These calculated values have been blurred a little, so none is exact.

Turning to vacancy-mediated Mg diffusion on the In sublattice in bixbyite In2O3 (q=-4) (remark: The guest and the vacancy have formal charges of one sign, so they may repel, and be kept together only by the definition), the approximate r2SCAN meta-GGA top of the highest hop in which the guest moves amounts to about 1.75 eV.
Within approximate r2SCAN meta-GGA, the segregation energy (from the interior of GaAs) for C in place of As or P at the interface of In0.5Ga0.5P on GaAs(001) (0.78×10¹⁴ per cm²) comes to about 0.0 eV.
Within approximate HSE06 hybrid DFT, the binding energy (positive if they attract) (Fermi level at mid-gap) for a P_C-P_C pair in C (Fd-3m) comes to about -2.83 eV.
For the AlxGa1−xP (x = 0.625)/Al0.875Ga0.125As0.0625P0.9375 heterojunction on GaAs0.3125P0.6875(001), the approximate HSE06 with spin–orbit coupling hole barrier from the first layer into the second is 0.5 eV.
In the approximate HSE06 hybrid DFT description of a Mg_Ga-Be_i pair in wurtzite GaN (P63mc), the binding energy (positive if they attract) (between neutral defects) is 4.50 eV.
